Values estimated by a neural network for real and hypothetical materials (not first-principles results).

Q: What does ML-r²SCAN give for Mg8Ag3Ge8 (C2221)?
A: The bulk modulus B is 64 GPa.

Task: estimate the ML-r2SCAN+rVV10 with HSE06 band edges result for CoPt (001) on MgIn2S4 (100) (remark: this method failed a lab check).
Answer: electron Schottky barrier 0.5 eV

Task: estimate the ML-r2SCAN+rVV10 with HSE06 band edges result for the Cs2PtCl6 (110)/cubic C (111) interface.
Answer: valence band offset of Cs2PtCl6 with respect to C 0.0 eV

Task: estimate the ML model of a learned potential result for amorphous As37Ge22Se19Te22.
Answer: mass density 4.8 g/cm³

Task: estimate the ML-r2SCAN+rVV10 result for Na3Sr2US6 (C2/m).
Answer: E_f -1.9 eV/atom

Task: estimate the ML-r2SCAN+rVV10 with HSE06 band edges result for R-3c NdAlO3(01-12) on P42/mnm Bi2MgO6(110) (remark: 4f levels left out).
Answer: valence band offset of NdAlO3 with respect to Bi2MgO6 0.4 eV

Q: What does an ML model of a learned potential give for amorphous Y34La29Al29Ti8 oxynitride with 31% N?
A: The mass density is 4.9 g/cm³.

Q: What does ML-r²SCAN give for a LaBi3Ti3O12(001) slab (Pc) (from the bulk band edges)?
A: The VBM depth below vacuum is 6.0 eV.

Q: What does ML-r²SCAN give for Cd3(BO3)(PO4) (Cc)?
A: The ε_s is 11.

Task: estimate the ML-r²SCAN result for CaSn2Ru(SO4)6 (R3).
Answer: bulk modulus B 48 GPa

Task: estimate the ML-r2SCAN+rVV10 result for a film of Pt (111) on molybdenum disilicide-type WSi2 (101) (remark: this method failed a lab check).
Answer: interface separation energy 4.4 J/m²

Q: What does an ML model of a learned potential give for Si–As–Te glass (13 at.% Si, 57 at.% As and 30 at.% Te)?
A: The mass density is 4.7 g/cm³.